# ML estimates for known or invented materials (not first-principles results)

Be₆ReO₈ [Fm3̄m]; ML-r2SCAN meta-GGA; largest atomic magnetic moment: 1.45 Bohr magnetons
Ba₄LaCu₃O₉ [Pm3̄n]; ML-r2SCAN meta-GGA; wavelength of the reflectance dip: 647 nm